Machine-learning estimates, not calculations

surrogate r2SCAN+rVV10 predicts that a cubic Pt(100)/orthorhombic LaRhO3(110) stack (remark: this method failed a lab check: work of separation) has an interfacial work of separation of 2.38 J/m^2.
surrogate r2SCAN+rVV10 gives I4/mmm NbPd3(101) on Cmcm HfSi2(001) an interfacial work of separation of 3.82 J/m^2.
surrogate r2SCAN+rVV10 predicts that the HfC(110)/NiAl(110) interface (remark: this method has passed no lab check, and failed one on pairs that react) has an interfacial work of separation of 3.69 J/m^2.
surrogate r2SCAN+rVV10 gives a cubic Co2FeAl(111)/hexagonal Hf2S(0001) stack an interfacial work of separation of 4.58 J/m^2.
surrogate r2SCAN+rVV10 predicts that a tetragonal NdSF(001)/tetragonal BaMoO4(001) stack has an interfacial work of separation of 1.02 J/m^2.
surrogate r2SCAN+rVV10 gives an orthorhombic Ni3B(010)/cubic Pd3Sn(110) stack an interfacial work of separation of 3.51 J/m^2.
surrogate r2SCAN+rVV10 gives I4/mmm HfH2(101) on R-3c Zr3O(10-11) an interfacial work of separation of 2.58 J/m^2.
surrogate r2SCAN+rVV10 gives I41/a BaMoO4(101) on Pca21 HfO2(110) an interfacial work of separation of 1.32 J/m^2.